Machine-learning estimates, not calculations

At the ML-estimated HSE06 level, P migration by the interstitial mechanism in SiC in F-43m (3C, charge -1) shows a migration barrier of 1.67 eV.
At the ML-predicted HSE06 level, Co migration by the interstitial mechanism in Al2O3 in R-3c (corundum, charge +2) shows a migration barrier of 3.01 eV.
At the ML-HSE06 level, C migration by the interstitial mechanism in Y3Al5O12 in Ia-3d (garnet, charge -2) shows a migration barrier of 1.39 eV.
At the surrogate r2SCAN level, S migration by the interstitial mechanism in GeO2 in P42/mnm (rutile, charge +2) shows a migration barrier of 1.37 eV.
According to ML-predicted HSE06, migration of the Au interstitial in rhombohedral lanthanum aluminium oxide (1- charge state) has a migration barrier of 1.12 eV.
According to ML-r2SCAN, migration of the Ni interstitial in zinc-blende aluminium arsenide (2+ charge state) has a migration barrier of 0.73 eV.
At the ML-estimated HSE06 level, N migration by the interstitial mechanism in InP in F-43m (zinc-blende, charge -1) shows a migration barrier of 1.66 eV.
According to ML-r2SCAN, diffusion of the Hf_Zn-V_Zn complex in zinc-blende ZnS (neutral charge state) has a migration barrier of 1.58 eV.
According to surrogate HSE06, migration of the Pt interstitial in cuprite red copper oxide (1+ charge state) has a migration barrier of 0.79 eV.
At the ML-predicted r2SCAN level, diffusion of the Ca_Ti-V_Ti complex in hcp titanium shows a migration barrier of 0.97 eV.
At the ML-r2SCAN level, migration of the S interstitial in rhombohedral yttrium oxide fluoride (neutral charge state) shows a migration barrier of 1.05 eV.
According to surrogate r2SCAN, migration of the Cr interstitial in monoclinic hafnium(IV) oxide (1+ charge state) has a migration barrier of 2.92 eV.
According to ML-r2SCAN, migration of the Ge interstitial in zircon-type hafnium(IV) silicate (2- charge state) has a migration barrier of 0.81 eV.
At the estimated r2SCAN level, migration of the Nb interstitial in zinc-blende cadmium(II) telluride (neutral charge state) shows a migration barrier of 0.92 eV.
At the estimated r2SCAN level, vanadium migration by the interstitial mechanism in AlN in P63mc (wurtzite, charge 0) shows a migration barrier of 1.94 eV.
At the ML-r2SCAN level, migration of the F interstitial in orthorhombic nickel monosilicide shows a migration barrier of 0.56 eV.
According to ML-r2SCAN, Ru migration by the interstitial mechanism in InGaAs2 in P-4m2 (ordered zinc-blende, charge 0) has a migration barrier of 0.71 eV.
According to surrogate r2SCAN, migration of the O interstitial in C54 titanium disilicide has a migration barrier of 1.05 eV.
At the estimated r2SCAN level, Re migration by the interstitial mechanism in BN in F-43m (zinc-blende, charge +3) shows a migration barrier of 2.73 eV.
According to ML-estimated HSE06, migration of the Ti interstitial in tetragonal tin(II) oxide (2+ charge state) has a migration barrier of 1.11 eV.
According to ML-predicted HSE06, migration of the N interstitial in zircon-type ZrSiO4 (1+ charge state) has a migration barrier of 2.11 eV.
At the ML-predicted r2SCAN level, migration of the Ca interstitial in orthorhombic yttrium(III) fluoride (2+ charge state) shows a migration barrier of 1.57 eV.
At the surrogate r2SCAN level, Si migration by the interstitial mechanism in ZrO2 in P42/nmc (tetragonal, charge 0) shows a migration barrier of 1.27 eV.
According to ML-r2SCAN, Cl migration by the interstitial mechanism in MoS2 in P63/mmc (bulk 2H, charge -1) has a migration barrier of 0.98 eV.